In place of calculations or measurements, all entries below give a machine-learned model's estimate of what the named method would yield. Some random noise has been added.

The value we adopt for the ML-HSE06 neutral-state binding energy of a single N interstitial with one Mn atom in an interstitial position as its nearest neighbour in zinc-blende GaAs is 2.5 eV.
The ML-r2SCAN+rVV10 data give the work of separation (relaxed separated slabs minus the joined interface, per unit area, with the impurity on its preferred side) for Bi(0001)/V-ended aluminium diboride-type VB2(0001) with N at 2.43 monolayer coverage between film and substrate (remark: this method has passed no lab check, and failed one on pairs that react) as about 0.3 J/m2.
In the case of a defect pair in SiGe (F-43m) with one Zr atom in place of a host Ge atom next to a single B interstitial, the complex binding energy (sum of the two neutral formation energies minus that of the neutral pair) from ML-HSE06 is 1.5 eV.
The relaxed separation work (lower of the values for leaving the impurity on the film or on the substrate) obtained with ML-r2SCAN for the Au(111)/Mo-ended Mo2B(001) (CuAl2 structure) boundary decorated with 9.8 atoms/nm² of N (remark: not checked against measurements) is 0.5 J/m2.
The entry for the defect formed when the S vacancy captures one Sc atom adsorbed on the sheet in monolayer MoS2 records the ML-HSE06 pair binding energy (energy of the isolated neutral defects minus that of the neutral pair) as 3.3 eV.
For a complex of interstitial Na and an extra Au atom between lattice sites at nearest-neighbour separation in zinc-blende BAs, the ML-HSE06 binding energy (energy released when two neutral defects form a neutral pair) is about 1.92 eV.
For the segregation energy per dopant atom for an interface between Er3Si5 and Ge(001) containing a substitutional Bi atom (remark: an idealized interface), the ML-r2SCAN value is about -1.24 eV.
The table lists the ML-r2SCAN interface segregation energy (lowest-energy interface site minus semiconductor bulk site) for a single Fe interstitial placed at the Ca5Ge3-on-SiGe(001) interface (remark: an idealized interface) as -0.7 eV.
We report the ML-HSE06 pairwise binding energy for Ge occupying one In site and an extra Pt atom between lattice sites on neighbouring sites in zinc-blende InP (remark: all defects neutral) as 0.37 eV.
Density functional theory with ML-r2SCAN+rVV10 puts the interfacial work of separation for a layer of Cu(111) on a substrate of corundum-type Al2O3(11-20) with 2.8 Cl atoms per square nanometre sandwiched between them (remark: this method failed a lab check: a work of adhesion's change between two substrates) at about 0.6 J/m².
